Values estimated by a neural network for real and hypothetical materials (not first-principles results).

S₂₀Te₅₃Ti₂₇ glass / ML-r2SCAN+rVV10 (remark: a learned potential made the glass) / gravimetric density: 4.85 g/cc
hexagonal Bi₂PdSr₆ (space group P-62m) / ML-r2SCAN / bulk elastic modulus: 27.6 GPa
monoclinic Na₂Mg₂(C₂O₄)₃·2H₂O (space group P2₁/c) / ML-r2SCAN+rVV10 / bulk elastic modulus: 43.3 GPa
Ni3Ir on amorphous Al2O3 / ML-r2SCAN (remark: a learned potential made the glass; this method failed a lab check) / effective work function: 4.47 eV
tetragonal AgCo₆Fe (space group P4/mmm) / ML-r2SCAN / bulk elastic modulus: 179 GPa
crystalline Hf₃NbC₄/Al₂O₃ / ML-r2SCAN (remark: a learned potential made the glass) / work of separation with slabs frozen at the interface geometry: 1.36 J/m^2
cubic GaP (100)/tetragonal CdSnP₂ (110) heterointerface / ML-r2SCAN+rVV10 with HSE06 band edges / band offset VBM(GaP) − VBM(CdSnP₂): -0.12 eV
AgPd2Sn (space group I4/mmm) / ML-r2SCAN / shear modulus μ: 33.3 GPa
rhombohedral Cu₆Ba₃SiSe₂S₁₂ (space group R3) / ML-r2SCAN / conduction-band effective mass: 1.24 mₑ
Y2Ga3B4Rh3 (space group P1) / ML-r2SCAN / plasma frequency: 2.76 eV
trigonal Zn₆RhLa₂ (space group P-3m1), (10-10) face / ML-r2SCAN / work function φ: 2.86 eV
orthorhombic AuAl₁₂Ti₃Sm₂Tb₆ (space group Cmc2₁), (100) face / ML-r2SCAN / work function φ: 3.68 eV
tetragonal FeCuCa₂S₃Se (space group P4/nmm) / ML-r2SCAN / predicted bandgap: 0.44 eV
ZrPd₃ contact on BeTe (001) / ML-r2SCAN / interfacial energy: 1.10 J/m^2
Au (space group Fm-3m), dilute As solute / ML-r2SCAN / enthalpy of solution from the pure element: 0.94 eV
BaSnSb2 (space group I4/mcm), (213) surface / ML-r2SCAN / work function φ: 3.69 eV
monoclinic HgV₂O₆ (mercury(II) metavanadate) (space group C2/m), (31-1) face, from the bulk band edges / ML-r2SCAN / ionisation energy: 7.54 eV
glassy Fe₇Hf₁₀Ni₈₃ / ML-r2SCAN (remark: a learned potential made the glass) / formation energy per atom (E_form): -0.07 eV per atom
monoclinic TaAs₂ (20-1) on cubic PtP₂ (100), fit 4 / ML-r2SCAN+rVV10 (remark: this method failed a lab check) / work of separation per unit area: 1.97 J/m^2
La₀.₅₉Ta₀.₄₁O₁.₉₁ glass / ML-r2SCAN+rVV10 (remark: a learned potential made the glass) / formation energy per atom (E_form): -3.52 eV per atom
amorphous Si67Ti33 oxide / ML-r2SCAN (remark: a learned potential made the glass) / predicted band gap including tail states: 3.46 eV
monoclinic Sr₂As₂O₇ (strontium pyroarsenate) (space group C2/m), N incorporated on the O sublattice / ML-HSE06 (remark: further charges may be stable) / (+/0) level relative to the valence band maximum: 1.18 eV
FeCu2Ge2 (space group I4/mmm), Cu and Ge on each other's sites, charge: 0 / ML-r2SCAN / antisite pair formation energy (nearby sites): 0.78 eV
triclinic Al₂Li₈S₇ (space group P-1) / ML-r2SCAN / static relative permittivity: 9.5
MgCRh2O6 (space group Cmmm), Mg migration by the vacancy mechanism, path: the easiest / ML-r2SCAN on a learned potential's paths / migration barrier Em: 1.56 eV
tetragonal Ta₂Ni (101) on cubic TiC (100) / ML-r2SCAN+rVV10 (remark: this method failed a lab check) / work of separation per unit area: 4.07 J/m^2
AlAs₀.₄₃₇₅P₀.₅₆₂₅–Al₀.₈₁₂₅Ga₀.₁₈₇₅As₀.₃₁₂₅P₀.₆₈₇₅ heterointerface on GaAs(001) / ML-HSE06 + spin-orbit coupling (remark: this method failed a lab check) / band offset VBM(AlAs₀.₄₃₇₅P₀.₅₆₂₅) − VBM(Al₀.₈₁₂₅Ga₀.₁₈₇₅As₀.₃₁₂₅P₀.₆₈₇₅): -0.08 eV
Be₅Au contact on CdS (0001) / ML-r2SCAN / interfacial energy: -0.22 J/m^2
In0.25Al0.5Ga0.25As0.625Sb0.375/In0.4375Ga0.5625As0.9375P0.0625 on GaP0.75Sb0.25(001) / ML-HSE06 + spin-orbit coupling (remark: this method failed a lab check) / band offset VBM(In₀.₂₅Al₀.₅Ga₀.₂₅As₀.₆₂₅Sb₀.₃₇₅) − VBM(In₀.₄₃₇₅Ga₀.₅₆₂₅As₀.₉₃₇₅P₀.₀₆₂₅): 0.30 eV
CsAu(SeTe4)2 (space group P21/c) / ML-r2SCAN / mh*: 0.67 mₑ
cubic Ca₉Fr₂Sb₄I₉Cl₅ (space group I4₁32) / ML-r2SCAN+rVV10 (remark: without LO-TO splitting) / ω_max(Γ): 258 cm⁻¹
triclinic SnHf₃Sr₄O₁₂ (space group P-1), Al incorporated on the Hf sublattice, in the growth that favours it most / ML-r2SCAN with HSE06 band edges (remark: further charges may be stable) / formation energy with the Fermi level at midgap: 0.04 eV